Machine-learning estimates, not calculations

* SiC (F-43m), interstitially diffusing Ba carrying total charge +2, 3C: surrogate r2SCAN migration barrier 2.25 eV
* InP (F-43m), diffusing Ru interstitials in the +2 charge state, zinc-blende: surrogate r2SCAN migration barrier 1.38 eV